Crystal; Theory; Remark; Electron barrier from the first layer into the second [eV]
Si/Al₀.₇₅Ga₀.₂₅As₀.₈₇₅P₀.₁₂₅ heterostructure grown on Si₀.₇₅Ge₀.₂₅(001); ML-HSE06 + SOC; this method failed a lab check; 0.42
GaAs₀.₅P₀.₃₇₅Sb₀.₁₂₅/In₀.₅₆₂₅Al₀.₄₃₇₅As₀.₁₂₅Sb₀.₈₇₅ heterostructure grown on GaAs(001); ML-HSE06 + SOC; this method failed a lab check; -0.15
GaAs0.25Sb0.75/Al0.3125Ga0.6875As0.75Sb0.25 on GaAs(110); ML-HSE06 + SOC; this method failed a lab check; 0.24
In₀.₁₈₇₅Al₀.₂₅Ga₀.₅₆₂₅As/Cd₀.₈₁₂₅Mg₀.₁₈₇₅S₀.₈₁₂₅Te₀.₁₈₇₅ heterostructure grown on GaAs(001); ML-HSE06 + SOC; this method failed a lab check; -0.48